Machine-learning estimates (not first-principles results)

Within ML-DD-RSH-CAM, an O vacancy in orthorhombic CuGeO$_3$ in Pmma, orthorhombic (remark: further charges may be stable) is found to have an ε(1+/0) − E$_v$ of 2.80 eV.
Within ML-r²SCAN+rVV10 with HSE06 band edges, substitutional As on the S site in orthorhombic BPS$_4$ in I222, orthorhombic (remark: further charges may be stable) is found to have an ε(1+/0) − E$_v$ of 0.86 eV.